ML-r2SCAN predicts that TmPd5As [Pm] has an ε″ (interband, 0.75 eV) of 33.3. ML-r2SCAN predicts that Ga2La8Pt [Pmm2] has an ε″ (interband, 0.75 eV) of 63. ML-r2SCAN gives Cu5OS8V6 [P-4m2] an ε″ (interband, 0.75 eV) of 8.6. ML-r2SCAN gives CoGa8Ho2 [P4/mmm] an ε″ (interband, 0.75 eV) of 41.8. ML-r²SCAN+rVV10 predicts that AsBi2La4P [P2/m] has an ε″ (interband, 0.75 eV) of 12.1. ML-r2SCAN predicts that Ta2NbW [P4/mmm] has an ε″ (interband, 0.75 eV) of 17.0. ML-r2SCAN predicts that SrPd2Sb2 [P4/nmm] has an ε″ (interband, 0.75 eV) of 43.5. ML-r2SCAN predicts that Au3Ba2HfIn2IrRh [R3m] has an ε″ (interband, 0.75 eV) of 38.6. ML-r2SCAN gives Rh9Sn2Te [P4/mmm] an ε″ (interband, 0.75 eV) of 50.6. ML-r2SCAN gives IrRh5Ta6 [Immm] an ε″ (interband, 0.75 eV) of 21.8. ML-r2SCAN predicts that BiCu2Zr6 [Immm] has an ε″ (interband, 0.75 eV) of 54. ML-r²SCAN+rVV10 gives CaSnO2 [P4/mmm] an ε″ (interband, 0.75 eV) of 5.4.